Learned estimates of DFT results for known or invented materials (not first-principles results).

ML-r2SCAN+rVV10 run on MoSe2(0001) on top of HfN(100) (remark: this method failed a lab check) finished: W_sep = 1.2 J/m2
ML-r2SCAN+rVV10 run on monoclinic HfZrO4(001) [ferroelectric hafnia (100)] on top of Sc2O3(110) (remark: this method failed a lab check) finished: W_sep = 2.3 J/m2